Machine-learning estimates, not calculations

ML-predicted HSE06 run on zinc-blende InP, Ga on the In sublattice and the Sr_In substitutional defect on neighbouring sites (remark: shallow levels aren't counted) finished: +1/-1 level relative to the VBM = 0.12 eV
surrogate HSE06 run on HfO2 [Pca21], migration of interstitial Bi, polar orthorhombic, charge +1 finished: rate-limiting migration barrier = 1.54 eV
surrogate HSE06 run on beta-Si3N4 [P63/m], Hf_Si-V_Si complex (remark: shallow levels aren't counted) finished: (+1/0) level measured from the valence band maximum = 0.12 eV
estimated HSE06 run on rutile SnO2 [P42/mnm], interstitial Na next to interstitial vanadium (V, which isn't a vacancy) finished: E_bind (neutral defects, isolated defects minus complex) = 0.36 eV
ML-estimated HSE06 run on bulk 2H-MoS2, complex of one O atom in place of a host S atom and Si at a site normally held by Mo at nearest-neighbour separation (remark: shallow levels aren't counted) finished: E(0/-1) − E_VBM = 0.33 eV
estimated HSE06 run on wurtzite AlN, first-neighbour pair formed by Mn substituting for Al and one Sn atom in place of a host Al atom (remark: shallow levels aren't counted) finished: 0/-2 level, VBM-referenced = 4.93 eV
ML-predicted r2SCAN run on C, Si interstitial carrying total charge -1, diamond-cubic finished: kinetic barrier to long-range diffusion = 3.74 eV
ML-HSE06 run on α-Al2O3 [R-3c], nearest-neighbor pair of an Y atom occupying an Al site and Ag in place of one Al atom finished: association energy for Ag_Al(0) + Y_Al(0) → Ag_Al–Y_Al(0) = 0.49 eV
ML-HSE06 run on α-quartz SiO2, Na_i defect adjacent to substitutional Si on the O site finished: binding energy (positive if they attract) (Si_O(+1) + Na_i(+1) → Si_O–Na_i(+2)) = -0.26 eV
ML-estimated HSE06 run on 4H-SiC, Si at a site normally held by C and substitutional Pd on the C site on neighbouring sites finished: energy released by the reaction Pd_C(+1) + Si_C(0) → Pd_C–Si_C(+1) = 0.55 eV
ML-HSE06 run on h-BN [P63/mmc], Cl_N-P_B pair finished: association energy for Cl_N(+2) + P_B(0) → Cl_N–P_B(+2) = 1.26 eV
ML-HSE06 run on bixbyite In2O3 [Ia-3], In substituting for O with substitutional Zr on the In site as its nearest neighbour (remark: shallow levels aren't counted) finished: energy of the +2/+1 transition above the valence band top = 1.78 eV
ML-predicted HSE06 run on c-Si, Cr_Si-Co_i pair finished: energy gain upon Cr_Si(0) + Co_i(0) → Cr_Si–Co_i(0) = 0.41 eV
ML-estimated HSE06 run on bulk 2H-WS2, Ta on W's site next to Y on W's site (remark: shallow levels aren't counted) finished: -1/-2 level, VBM-referenced = 0.82 eV
estimated r2SCAN run on ZnO [P63mc], In on the Zn site paired with a Zn vacancy, q = -1, wurtzite finished: long-range migration barrier = 1.18 eV
surrogate HSE06 run on zinc-blende SiGe, substitutional Zn on the Ge sublattice beside B replacing a Si atom, an ordered alloy finished: binding energy (Fermi level at the conduction band's bottom) = -0.92 eV
ML-HSE06 run on argutite (GeO2), extra, interstitial H atom next to a K interstitial (remark: shallow levels aren't counted) finished: transition level above valence band (+2/0) = 3.64 eV
surrogate HSE06 run on ZrSiO4, +2 state of Sr(i), zircon-type finished: migration energy = 0.38 eV
ML-HSE06 run on Hf0.5Zr0.5O2 in hafnia's polar orthorhombic form, with Hf and Zr in alternate (001) planes, Mn on Zr's site next to Zn on Hf's site finished: stabilization energy of the pair in Mn_Zr(+2) + Zn_Hf(+1) → Mn_Zr–Zn_Hf(+3) = 0.45 eV
ML-estimated HSE06 run on m-ZrO2, complex of substitutional Nb on the Zr site and Mg occupying one Zr site at nearest-neighbour separation finished: binding energy (attraction positive) for Mg_Zr(-2) + Nb_Zr(+1) → Mg_Zr–Nb_Zr(-1) = 0.55 eV
ML-predicted HSE06 run on Y3Al5O12, Ge_i carrying total charge 0, garnet finished: activation energy for migration = 0.53 eV
ML-estimated HSE06 run on zinc-blende AlAs [F-43m], complex of nitrogen at an arsenic site and interstitial carbon finished: binding energy of the neutral pair = 1.28 eV
estimated HSE06 run on cuprite (Cu2O), Na occupying one Cu site and the Cd-on-Cu substitution side by side (remark: shallow levels aren't counted) finished: thermodynamic charge transition level (+1/0) from the valence band = 1.63 eV
estimated HSE06 run on anatase TiO2, interstitial K atom next to the Zr_Ti substitutional defect finished: equilibrium binding energy at the host's own trapped hole's level = -0.05 eV
ML-predicted r2SCAN run on zinc-blende ZnSe, +1 state of Br atom at an interstitial site finished: hopping barrier for long-range diffusion = 0.73 eV
ML-predicted r2SCAN run on Ir [Fm-3m], B interstitial, fcc finished: activation energy for migration = 1.68 eV
ML-HSE06 run on zinc-blende GaAs, B on the Ga site paired with Y in place of one Ga atom finished: pair binding energy for a Fermi level at mid-gap = 0.18 eV
estimated HSE06 run on Ge-I, H_Ge-V_Ge complex finished: binding energy (positive if they attract) (H_Ge(-3) + v_Ge(0) + h⁺ → H_Ge–v_Ge(-2)) = 0.76 eV
estimated HSE06 run on hexagonal La2O3, Na substituting for La beside Al on the La site finished: binding energy (positive if they attract) (between neutral defects) = 0.58 eV
surrogate HSE06 run on wurtzite GaN, B on Ga's site next to Hf on Ga's site finished: complex binding energy with E_F at the conduction band's bottom = 0.16 eV
ML-predicted HSE06 run on β-Ga2O3, Mn on Ga's site next to interstitial O finished: binding energy (positive if they attract) (Mn_Ga(+1) + O_i(+1) → Mn_Ga–O_i(+2)) = 0.01 eV
ML-HSE06 run on crystalline InGaZnO4, with Ga and Zn ordered in rows, Ge on Zn's site next to a vacancy of Zn (remark: shallow levels aren't counted) finished: position of the +2/+1 level above the VBM = 0.54 eV